AgMg2GaSe2S2 in P-1, at 300 K by ML-r2SCAN+rVV10 → percentage contribution of four-phonon processes to the scattering of heat-carrying phonons 23